ML-DFT-r2SCAN gives MgAl5O8 (space group No. 216) a shear modulus μ of 100 GPa.

ML-DFT-r2SCAN predicts that Hf5AuSb3 (space group No. 193) (remark: without LO-TO splitting) has an ω_max(Γ) of 209 1/cm.

ML-DFT-HSE06 predicts that PdGe2F6 (space group No. 15) has an estimated bandgap of 3.2 eV.

ML-DFT-HSE06 gives Ca7Fe6Ni20H27 (space group No. 132) an estimated bandgap of 0.0 eV.

ML-DFT-r2SCAN gives TiAl2 on AlGaAs2(110) an energy per unit interface area of 1.0 J/m².

ML-r2SCAN on a learned potential's paths predicts that migration of the potassium vacancy in K2Cr2O7 (space group No. 43) (ion charge: 2, path: the easiest) has an activation energy for migration of 0.7 eV.

ML-r2SCAN with hybrid band edges gives a-Sc0.7Ta0.3O1.8 in contact with 4H-SiC (remark: a learned potential made the glass; this method failed a lab check) a ΔE_c (Sc0.7Ta0.3O1.8 minus 4H-SiC) of 0.5 eV.

ML-r2SCAN+rVV10 gives K3PuPb2S8 (space group No. 14) a hole mass of 1.9 m_e.

ML-DFT-r2SCAN gives the dilute limit of Ge doping in Mo (space group No. 229) a solution energy relative to the elemental solute of 0.0 eV.

ML-DFT-r2SCAN predicts that NiBi2/GaSb(110) has an energy per unit interface area of 0.4 J/m².

ML-r2SCAN+rVV10 predicts that RbBaUSe4 (space group R3c) has a hole mass of 1.7 m_e.

ML-DFT-HSE06 gives a Cl_S center in CaS (space group No. 225) (remark: further charges may be stable) a (+1/0) defect level above the top of the valence band of 3.4 eV.

ML-DFT-r2SCAN gives non-crystalline Ta2O5–BaO–TiO2 (44.9 mol% Ta2O5, 36.2 mol% BaO, 18.8 mol% TiO2) (remark: a learned potential made the glass) a static dielectric constant ε_0 of 17.

ML-DFT-r2SCAN gives a (310) slab of YGa2N3 (space group No. 36) (from the bulk band edges) an E_vac − E_VBM of 4.5 eV.

ML-r2SCAN+rVV10 gives a Pt(111)/anti-CdI2-type Ta2C(01−11) stack (remark: this method failed a lab check) an ideal work of separation (W_sep) of 4.8 J/m².